Surrogate-model predictions for real and hypothetical materials (not calculations).

We ran ML-r²SCAN+rVV10 on I4mm BaSrTi2O6(100) [perovskite (110)] on C2/m As2Te3(001) and found that its d_min (film–substrate) is 2.07 Å.

We ran ML-r²SCAN+rVV10 on Fm-3m PrH2(110) on P-1 HfZrO4(001) [baddeleyite (001)] and found that its d_min (film–substrate) is 2.13 Å.

We ran ML-r²SCAN+rVV10 on trigonal Li2ZrF6(10-11) deposited on rhombohedral ScBO3(10-14) and found that its d_min (film–substrate) is 1.93 Å.

When orthorhombic Pb2OClF(001) deposited on hexagonal BaAgSb(10-10) is calculated with ML-r²SCAN+rVV10, the d_min (film–substrate) is 2.37 Å.